formula & functional & remark & result \\
\hline
amorphous Ta0.6Al0.4O2.1 on monolayer WS2 & ML-r2SCAN with hybrid band edges & a learned potential made the glass; this method failed a lab check & ΔE$_{c}$ (Ta$_{0.6}$Al$_{0.4}$O$_{2.1}$ relative to WS$_{2}$) 1.1 eV \\
a-Hf$_{0.8}$Ga$_{0.2}$O$_{1.63}$N$_{0.18}$ in contact with GaSb & ML-r2SCAN with hybrid band edges & a learned potential made the glass; this method failed a lab check & ΔE$_{c}$ (Hf$_{0.8}$Ga$_{0.2}$O$_{1.63}$N$_{0.18}$ relative to GaSb) 2.0 eV \\
a-Ho$_{0.8}$Al$_{0.2}$O$_{1.5}$ in contact with GaN & ML-r2SCAN with hybrid band edges & a learned potential made the glass; this method failed a lab check; 4f levels left out & ΔE$_{c}$ (Ho$_{0.8}$Al$_{0.2}$O$_{1.5}$ relative to GaN) 1.5 eV \\
a-Sr$_{0.8}$Si$_{0.2}$O$_{1.2}$ in contact with SiGe & ML-r2SCAN with hybrid band edges & a learned potential made the glass; this method failed a lab check & ΔE$_{c}$ (Sr$_{0.8}$Si$_{0.2}$O$_{1.2}$ relative to SiGe) 1.8 eV \\
amorphous Si2Ta2O9 on InP & ML-r2SCAN with hybrid band edges & a learned potential made the glass; this method failed a lab check & ΔE$_{c}$ (Si$_{2}$Ta$_{2}$O$_{9}$ relative to InP) 2.4 eV \\
a-In$_{0.7}$Ru$_{0.3}$ON$_{0.43}$ in contact with 4H-SiC & ML-r2SCAN with hybrid band edges & a learned potential made the glass; this method failed a lab check & ΔE$_{c}$ (In$_{0.7}$Ru$_{0.3}$O$_{1}$N$_{0.43}$ relative to 4H-SiC) -1.6 eV \\
a-AlYO$_{3}$ in contact with GaN & ML-r2SCAN with hybrid band edges & a learned potential made the glass; this method failed a lab check & ΔE$_{c}$ (AlYO$_{3}$ relative to GaN) 1.9 eV \\
a-Hf$_{0.5}$Er$_{0.5}$O$_{1.5}$N$_{0.17}$ in contact with MoTe$_{2}$ monolayer & ML-r2SCAN with hybrid band edges & a learned potential made the glass; this method failed a lab check; 4f levels left out & ΔE$_{c}$ (Hf$_{0.5}$Er$_{0.5}$O$_{1.5}$N$_{0.17}$ relative to MoTe$_{2}$) 2.4 eV \\
a-Ga$_{0.9}$Sn$_{0.1}$O$_{0.94}$N$_{0.4}$ in contact with GaN & ML-r2SCAN with hybrid band edges & a learned potential made the glass; this method failed a lab check & ΔE$_{c}$ (Ga$_{0.9}$Sn$_{0.1}$O$_{0.94}$N$_{0.4}$ relative to GaN) -0.4 eV \\
a-Sc$_{0.8}$Hf$_{0.2}$O$_{0.97}$N$_{0.42}$ in contact with GaN & ML-r2SCAN with hybrid band edges & a learned potential made the glass; this method failed a lab check & ΔE$_{c}$ (Sc$_{0.8}$Hf$_{0.2}$O$_{0.97}$N$_{0.42}$ relative to GaN) 1.1 eV \\
a-Ge$_{2}$Sm$_{2}$O$_{7}$ in contact with GaN & ML-r2SCAN with hybrid band edges & a learned potential made the glass; this method failed a lab check; 4f levels left out & ΔE$_{c}$ (Ge$_{2}$Sm$_{2}$O$_{7}$ relative to GaN) 1.4 eV \\
a-Hf$_{0.9}$Lu$_{0.1}$O$_{1.95}$ in contact with GaN & ML-r2SCAN with hybrid band edges & a learned potential made the glass; this method failed a lab check & ΔE$_{c}$ (Hf$_{0.9}$Lu$_{0.1}$O$_{1.95}$ relative to GaN) 1.9 eV \\
amorphous B2O3 on Ge7Sn & ML-r2SCAN with hybrid band edges & a learned potential made the glass; this method failed a lab check & ΔE$_{c}$ (B$_{2}$O$_{3}$ relative to Ge$_{7}$Sn) 5.0 eV \\
amorphous B0.5La0.5O0.91N0.39 on 4H-SiC & ML-r2SCAN with hybrid band edges & a learned potential made the glass; this method failed a lab check & ΔE$_{c}$ (B$_{0.5}$La$_{0.5}$O$_{0.91}$N$_{0.39}$ relative to 4H-SiC) 0.8 eV \\
a-P$_{0.8}$Er$_{0.2}$O$_{2.3}$ in contact with GaN & ML-r2SCAN with hybrid band edges & a learned potential made the glass; this method failed a lab check; 4f levels left out & ΔE$_{c}$ (P$_{0.8}$Er$_{0.2}$O$_{2.3}$ relative to GaN) 4.6 eV \\
amorphous BaCaO2 on monolayer WS2 & ML-r2SCAN with hybrid band edges & a learned potential made the glass; this method failed a lab check & ΔE$_{c}$ (BaCaO$_{2}$ relative to WS$_{2}$) 2.7 eV \\